Surrogate-model predictions

Task: estimate the ML-estimated r2SCAN+rVV10 result for a film of ThRh₃(111) [Pm3̄m] on AgYTe₂(001) [P4̄2₁m] (remark: this method failed a lab check: work of separation).
Answer: work of separation per unit area 1.89 J/m2

Q: What does ML-estimated r2SCAN+rVV10 give for a film of MgAl₂O₄(100) [Fd3̄m] on SrSnO₃(010) [Pnma]?
A: The work of separation per unit area is 2.46 J/m2.

Task: estimate the ML-estimated r2SCAN+rVV10 result for a film of PdTe₂(0001) [P3̄m1] on YbSi₂(101̄1) [P6/mmm].
Answer: work of separation per unit area 1 J/m2

Task: estimate the ML-estimated r2SCAN+rVV10 result for a film of SrTl(100) [Pm3̄m] on Sn(110) [I4₁/amd].
Answer: work of separation per unit area 1.69 J/m2

Task: estimate the ML-estimated r2SCAN+rVV10 result for Li(110) on MgF2(110) (rutile structure) (remark: this method failed a lab check: a work of adhesion's change between two substrates).
Answer: interface separation energy 0.81 J/m2

Q: What does ML-estimated r2SCAN+rVV10 give for a film of Ir₃Si(110) [I4/mcm] on ZnS(110) [F4̄3m] (remark: this method failed a lab check: work of separation)?
A: The work of separation per unit area is 1.95 J/m2.

Q: What does ML-estimated r2SCAN+rVV10 give for a film of Ag₃Sn(100) [Pmmn] on Ni(100) [Fm3̄m]?
A: The work of separation per unit area is 3.02 J/m2.

Task: estimate the ML-estimated r2SCAN+rVV10 result for R-3m Sb(0001) on Pnma Ir3Si4(100).
Answer: work of separation per unit area 1.06 J/m2